UCa3Na2As2S10 in No. 2 by ML-r²SCAN+rVV10 -> estimated spin-orbit-corrected direct band-gap energy 0.98 eV
Bi2GeTiO6 in No. 8 by ML-r2SCAN -> abs(d_h) 39.82 pC/N
La6Ge5S7 in No. 123 by ML-r²SCAN+rVV10 -> density of states at the Fermi level 0.204 per eV per atom
Hf2Ni in No. 62 by ML-r2SCAN -> saturation magnetization 0.028 T
Cs2ThTlSnHgSe6 in Cc by ML-r²SCAN+rVV10 shifted to the HSE06 gap -> direct absorption onset at α = 1 μm⁻¹ 2.20 eV
Cr2ReO6 in P42/mnm by ML-r²SCAN+U -> saturation magnetization 0.714 T
MoSnCrTi in No. 164 by ML-r2SCAN -> real permittivity ε′ at 633 nm 7.2
Pd2RuY in No. 123 by ML-r2SCAN -> C44 75.8 GPa
Y5Ni2Al3 in Cmcm by ML-r2SCAN -> average interband ε₂ between 800 and 2500 nm 37.9
Ru4DyB4 in No. 142 by ML-r2SCAN (remark: 4f moments left out) -> largest atom-resolved magnetic moment 0.178 μ_B
InScRh2 in No. 123 by ML-r2SCAN -> C12 123 GPa
CdTe in No. 186, As_{Te} center, optimal growth conditions for forming the defect by ML-r²SCAN+rVV10 with HSE06 band edges (remark: further charges may be stable) -> formation energy E_f of the defect with charge -1 for a Fermi level at the top of the valence band 1.27 eV